Estimates, from a fitted model

# ML-estimated volume per atom [Å³]; ML-estimated thermal conductivity [W m⁻¹ K⁻¹]; ML-estimated highest zone-center phonon frequency [cm⁻¹]; ML-estimated bulk modulus [GPa]; ML-estimated Debye temperature [K]
HGa5SBrN3Cl: 16.8, 3.60, 1397, 52, 300
Ho3RhO6: 12.9, 3.02, 661, 168, 404
BePHO4: 9.9, 5.6, 2075, 49.6, 602
SnSb2H16C6Cl2: 12.9, 1.48, 3131, 9.5, 200
ScN4Sb2: 14.8, 6.1, 849, 80, 352
AgVO3NH3: 10.8, 1.22, 2457, 36.4, 286
Rb2V8O7: 12.6, 3.80, 561, 117, 431
Ca3PF3: 18.2, 3.94, 363, 62, 479
SrSi2NiO6: 11.7, 3.78, 1072, 108, 554
KC6O3N2H4Br3: 14.8, 1.32, 3082, 11.0, 207
TiBe2Fe2O7: 9.5, 5.8, 880, 194, 696
Cm CsLiH4MoO5: 12.4, 1.03, 2711, 25.4, 268
La3ClO4: 18.5, 3.58, 493, 86, 329
Tl3CaBr5: 33, 0.366, 143, 17.4, 119
Fe2VO(PO4)2: 11.7, 2.45, 1204, 81, 494
Ti3AuSF19: 14.2, 1.09, 921, 15.3, 212
Li0.53La0.47TiO3: 11.3, 2.11, 868, 143, 560
NaBN4O8: 12.2, 1.58, 1841, 20.2, 289
R3 Ho4O9Sr3: 15.7, 2.15, 657, 118, 382
Na6SnTe4: 32, 0.76, 188, 19.8, 175
SrTi4(AsO4)6: 13.4, 2.78, 1025, 63, 462
Rb4Hf3O14: 16.0, 1.95, 877, 51, 275
DyB2Ir2C: 12.4, 20.9, 1145, 235, 331
C6Br0.8NCl0.2O2F4: 13.8, 1.53, 2131, 9.5, 196